Rough figures, taken from calculations and perturbed at random

crystal & case & theory & E_bind for (S_As–Si_Ga)^{1+} from S_As^{1+} + Si_Ga^{1+} + e⁻ (isolated defects minus complex) [eV] \\
\hline
cubic GaAs & S–Si defect pair (S_As–Si_Ga) & approximate HSE06 & -0.51 \\